Within ML-r2SCAN+rVV10, melt-quenched amorphous La₀.₆₅Al₀.₃₅O₀.₇N₀.₅₃ (remark: a learned potential made the glass) is found to have a density of 5.49 g/cm³.
Within ML-DFT-r2SCAN, a-Fe₅₇Co₂₂B₂₁ (remark: a learned potential made the glass) is found to have a density of 7.59 g/cm³.
Within ML-r2SCAN+rVV10, amorphous Al69Y31 oxide (remark: a learned potential made the glass) is found to have a density of 3.86 g/cm³.
amorphous Hf43Zr31Al26 oxynitride with 7% N was studied in ML-r2SCAN+rVV10 (remark: a learned potential made the glass), where its density equals 6.94 g/cm³.
amorphous Hf38Si36Mg23Al3 oxide was studied in ML-r2SCAN+rVV10 (remark: a learned potential made the glass), where its density equals 5.48 g/cm³.
Within ML-r2SCAN+rVV10, melt-quenched amorphous TiO₂-SrO (34 mol% SrO, balance TiO₂) (remark: a learned potential made the glass) is found to have a density of 4.10 g/cm³.
melt-quenched amorphous Te₈₃Ta₁₇ was studied in ML-r2SCAN+rVV10 (remark: a learned potential made the glass), where its density equals 6.22 g/cm³.
melt-quenched amorphous SiO₂-B₂O₃-P₂O₅-GeO₂ (10.1 mol% B₂O₃, 8.9 mol% P₂O₅ and 8.3 mol% GeO₂, balance SiO₂) was studied in ML-r2SCAN+rVV10 (remark: a learned potential made the glass), where its density equals 2.33 g/cm³.
melt-quenched amorphous SnO₂-Ga₂O₃-SrO-ZnO (14.9 mol% Ga₂O₃, 10.3 mol% SrO and 4.6 mol% ZnO, balance SnO₂) was studied in ML-r2SCAN+rVV10 (remark: a learned potential made the glass), where its density equals 6.09 g/cm³.
Within ML-r2SCAN+rVV10, melt-quenched amorphous Ta₂O₅-BaO-SiO₂-GeO₂ (28.9 mol% BaO, 27.6 mol% SiO₂ and 11.8 mol% GeO₂, balance Ta₂O₅) (remark: a learned potential made the glass) is found to have a density of 5.95 g/cm³.
melt-quenched amorphous HfO₂-WO₃-TiO₂-Al₂O₃ (29.2 mol% WO₃, 14.6 mol% TiO₂ and 4.2 mol% Al₂O₃, balance HfO₂) was studied in ML-r2SCAN+rVV10 (remark: a learned potential made the glass), where its density equals 7.03 g/cm³.
Within ML-r2SCAN+rVV10, melt-quenched amorphous Si₀.₇Al₀.₂₄B₀.₀₆O₁.₄₉N₀.₂₄ (remark: a learned potential made the glass) is found to have a density of 2.46 g/cm³.
melt-quenched amorphous Ge₀.₈₉Zn₀.₁₁O₁.₁₉N₀.₄₆ was studied in ML-r2SCAN+rVV10 (remark: a learned potential made the glass), where its density equals 4.43 g/cm³.
amorphous Zn4Te86S10 was studied in ML-r2SCAN+rVV10 (remark: a learned potential made the glass), where its density equals 5.49 g/cm³.
Within ML-r2SCAN+rVV10, melt-quenched amorphous Sb₄₉Ta₄₃S₈ (remark: a learned potential made the glass) is found to have a density of 10.08 g/cm³.
amorphous Co37Fe36B27 was studied in ML-DFT-r2SCAN (remark: a learned potential made the glass), where its density equals 7.69 g/cm³.
amorphous Hf0.75Na0.25O0.697N0.618 was studied in ML-r2SCAN+rVV10 (remark: a learned potential made the glass), where its density equals 8.55 g/cm³.
Within ML-r2SCAN+rVV10, melt-quenched amorphous Sb₅₀Te₃₆Al₁₄ (remark: a learned potential made the glass) is found to have a density of 5.62 g/cm³.
Within ML-r2SCAN+rVV10, melt-quenched amorphous Si₀.₆₃Ca₀.₃₇O₀.₇₃N₀.₆ (remark: a learned potential made the glass) is found to have a density of 2.88 g/cm³.
Within ML-r2SCAN+rVV10, melt-quenched amorphous Si₀.₅₇Ba₀.₃₆Y₀.₀₇O₁.₁₉N₀.₂₈ (remark: a learned potential made the glass) is found to have a density of 4.09 g/cm³.
Within ML-r2SCAN+rVV10, amorphous Ta78Zr22 oxide (remark: a learned potential made the glass) is found to have a density of 7.21 g/cm³.
Within ML-r2SCAN+rVV10, amorphous Ni51Sc49 oxide (remark: a learned potential made the glass) is found to have a density of 4.62 g/cm³.
a-Ni₆₀Ti₂₇Mo₁₃ was studied in ML-DFT-r2SCAN (remark: a learned potential made the glass), where its density equals 7.93 g/cm³.
Within ML-r2SCAN+rVV10, amorphous Zr67La17Sc16 oxide (remark: a learned potential made the glass) is found to have a density of 5.44 g/cm³.